Machine-learning estimates, not calculations

a cubic Fe4N(110)/C49 ZrSi2(001) junction was studied in ML-estimated r²SCAN+rVV10, where its work of separation equals 3.28 J/m².
Within ML-estimated r²SCAN+rVV10, a hexagonal Mg(10-10)/orthorhombic Cu2GeTe3(010) junction is found to have a work of separation of 0.9 J/m².
I4/mmm Sr4As2O(001) on Fd-3m MgIn2S4(100) was studied in ML-estimated r²SCAN+rVV10, where its work of separation equals 0.85 J/m².
P4/mmm CuAu(110) on Fd-3m LuIr2(111) was studied in ML-estimated r²SCAN+rVV10, where its work of separation equals 3.35 J/m².
Within ML-estimated r²SCAN+rVV10, Fm-3m Al(111) on Cmmm Nb5B6(010) is found to have a work of separation of 3.71 J/m².
P63/mmc Ta3AlC2(0001) on P6/mmm LaZn5(0001) was studied in ML-estimated r²SCAN+rVV10, where its work of separation equals 4.09 J/m².
Within ML-estimated r²SCAN+rVV10, a hexagonal AuSn(0001)/tetragonal PdHg(110) junction is found to have a work of separation of 1.89 J/m².
Within ML-estimated r²SCAN+rVV10, an orthorhombic Pt2Ge3(201)/hexagonal SrPd5(10-10) junction is found to have a work of separation of 3.33 J/m².
a tetragonal TiH2(112)/hexagonal La10Si8O3(10-10) junction was studied in ML-estimated r²SCAN+rVV10, where its work of separation equals 1.96 J/m².
Within ML-estimated r²SCAN+rVV10, a cubic Nb3Sn(110)/Cu3Au-type HfIr3(110) junction is found to have a work of separation of 6.37 J/m².
a tetragonal V3B2(100)/tetragonal CuBSe2(110) junction was studied in ML-estimated r²SCAN+rVV10 (remark: this method failed a lab check: work of separation), where its work of separation equals 2.99 J/m².
Within ML-estimated r²SCAN+rVV10, a rhombohedral Ba2NF(01-12)/rhombohedral KErS2(0001) junction is found to have a work of separation of 1.37 J/m².
Within ML-estimated r²SCAN+rVV10, a hexagonal NiSb(10-11)/cubic ScS(100) junction is found to have a work of separation of 1.85 J/m².
Im-3m Mo(110) on Fd-3m La2Zr2O7(110) was studied in ML-estimated r²SCAN+rVV10 (remark: this method failed a lab check: work of separation), where its work of separation equals 1.06 J/m².
a Nowotny–Juza LiZnN(100)/tetragonal BaS3(001) junction was studied in ML-estimated r²SCAN+rVV10, where its work of separation equals 1.04 J/m².
an orthorhombic YSi(001)/hexagonal ScTe(10-10) junction was studied in ML-estimated r²SCAN+rVV10, where its work of separation equals 0.73 J/m².
Within ML-estimated r²SCAN+rVV10, a hexagonal Re(0001)/rhombohedral B13C2(01-15) junction is found to have a work of separation of 4.69 J/m².
a tetragonal PdS(110)/cubic ScPtSb(110) junction was studied in ML-estimated r²SCAN+rVV10, where its work of separation equals 1.55 J/m².
Within ML-estimated r²SCAN+rVV10, a tetragonal RbN3(112)/cubic CrN(100) junction is found to have a work of separation of 0.76 J/m².
a CaF2-type NiSi2(111)/B2 PrCd(111) junction was studied in ML-estimated r²SCAN+rVV10, where its work of separation equals 2.38 J/m².
a hexagonal LaGa2(0001)/cubic Cs2PtCl6(100) junction was studied in ML-estimated r²SCAN+rVV10 (remark: this method failed a lab check: work of separation), where its work of separation equals 1.96 J/m².
Within ML-estimated r²SCAN+rVV10, a face-centered cubic Ag(111)/cubic BaTe(100) junction (remark: this method failed a lab check: work of separation) is found to have a work of separation of 0.74 J/m².
a hexagonal AuSn(10-11)/face-centered cubic Ag(100) junction was studied in ML-estimated r²SCAN+rVV10, where its work of separation equals 1.71 J/m².
Fm-3m Al(110) on R-3m RbErS2(10-14) was studied in ML-estimated r²SCAN+rVV10 (remark: this method failed a lab check: work of separation), where its work of separation equals 0.65 J/m².
Within ML-estimated r²SCAN+rVV10, Fm-3m ThGe(100) on Pmmn Cu3Sn(001) is found to have a work of separation of 1.88 J/m².
Within ML-estimated r²SCAN+rVV10, a cubic ZrO2(110)/α-B6O(01-12) junction is found to have a work of separation of 2.75 J/m².
Within ML-estimated r²SCAN+rVV10, Pnma Pd3B(010) on Pnma YScO3(110) (remark: this method failed a lab check: work of separation) is found to have a work of separation of 1.48 J/m².
a cubic Laves phase YRh2(111)/matlockite-type CaHBr(001) junction was studied in ML-estimated r²SCAN+rVV10 (remark: this method failed a lab check: work of separation), where its work of separation equals 0.67 J/m².
Within ML-estimated r²SCAN+rVV10, a B32 LiGa(111)/cubic TaN(100) junction is found to have a work of separation of 1.44 J/m².
a monoclinic Pt5Se4(001)/hexagonal WC(10-10) junction was studied in ML-estimated r²SCAN+rVV10, where its work of separation equals 1.68 J/m².
a tetragonal Ta5Si3(110)/trigonal CaSb2O6(10-11) junction was studied in ML-estimated r²SCAN+rVV10 (remark: this method failed a lab check: work of separation), where its work of separation equals 3.53 J/m².
a D03 Fe3Si(100)/bcc Cr(100) junction was studied in ML-estimated r²SCAN+rVV10, where its work of separation equals 4.42 J/m².